Machine-learning estimates for real and hypothetical materials (not simulated directly):

| Compound | Symmetry | Method | Remark | Estimated band gap [eV] |
|---|---|---|---|---|
| Li2CdPuCl8 | P2/m | ML-hybrid DFT (HSE06) | - | 2.2 |
| orthorhombic BaCaF<sub>2</sub>N<sub>2</sub>S<sub>2</sub>Zr<sub>2</sub> | Pmm2, No. 25 | ML-hybrid DFT (HSE06) | - | 2.6 |
| monoclinic LaRb<sub>2</sub>Te<sub>4</sub>U | P2/m, No. 10 | ML-hybrid DFT (HSE06) | - | 1.2 |
| Cu4Re2Si2O15 | P21 | ML-hybrid DFT (HSE06) | - | 3.6 |
| Ce2ZrO6 | C2/c | ML-hybrid DFT (HSE06) | - | 3.6 |
| rhombohedral gallium trifluoride (GaF<sub>3</sub>) | R3m, No. 160 | ML-hybrid DFT (HSE06) | - | 7.7 |
| triclinic BaHg<sub>8</sub>Mg<sub>15</sub>Se<sub>16</sub>Te<sub>8</sub> | P1, No. 1 | ML-HSEsol | - | 1.9 |
| cubic O<sub>4</sub>RaRh<sub>2</sub> | Fd-3m, No. 227 | ML-hybrid DFT (HSE06) | - | 2.8 |
| BaNaVAgF7 | Cm | ML-hybrid DFT (HSE06) | - | 3.6 |
| tetragonal LiNdS<sub>2</sub> | I4<sub>1</sub>/amd, No. 141 | ML-hybrid DFT (HSE06) | 4f levels left out | 2.6 |
| ScRhTe | F-43m | ML-hybrid DFT (HSE06) | - | 1.1 |
| orthorhombic AsGd<sub>3</sub>O<sub>7</sub> | Pnma, No. 62 | ML-hybrid DFT (HSE06) | - | 4.5 |